Estimates from a network trained on simulations

Li₃Nb₄VO₁₂ (space group P1)
functional: ML-r²SCAN
absolute DOS spin polarization at EF: 90.7 %

Si₁₅H₁₀Br₂ClCaN₃O (space group P1̄)
functional: ML-r2SCAN+rVV10
estimated smallest direct gap: 2.08 eV

ScPt₂Si (space group Cmcm)
functional: ML-r²SCAN
spin-orbit-corrected cohesive energy E_coh: 5.96 eV/atom

Cr4N3P (space group Pmm2)
functional: ML-r²SCAN
density of states at the Fermi energy: 0.241 per eV per atom

Mg₂Ir₃Sb (space group P3̄m1)
functional: ML-r²SCAN
volume-specific absorption cross-section σ_abs/V of a small sphere in H₂O (700–1350 nm): 5.76 μm²/μm³

Pd₂Ge (space group Pnma)
functional: ML-r²SCAN
Pugh ratio (K/G): 4.33

ZrBeCr₂As (space group P3̄m1)
functional: ML-r²SCAN
RMS Fermi velocity: 2.84 ×10⁵ m/s

Ti₃Pd₂Ge₃ (space group P6̄2m)
functional: ML-r²SCAN
spin-orbit-corrected cohesive energy E_coh: 4.77 eV/atom

MoCrIr₆ (space group P4/mmm)
functional: ML-r²SCAN
width of the magnon spectrum: 273 meV

Ba₂CuAs (space group R3̄m)
functional: ML-r2SCAN+rVV10
estimated smallest direct gap: 0.96 eV

Al₁₀Cr₅Ga₉ (space group R3m)
functional: ML-r²SCAN
universal elastic anisotropy index: 0.129

CsCdP (space group P4/nmm)
functional: ML-r2SCAN+rVV10 shifted to the HSE06 gap
ideal solar cell efficiency η (thickness L = 0.5 μm, direct absorption): 22.1 %